| formula | space group | case | functional | result |
|---|---|---|---|---|
| C$_{18}$H$_{20}$N$_2$O$_6$S$_2$ | C2, #5 | - | ML-DD-r²SCANH | predicted band gap 5.8 eV |
| SrMg$_2$S$_3$ | Immm, #71 | at T = 300 K | ML-r2SCAN | isotopically pure lattice thermal conductivity 3 W/(m K) |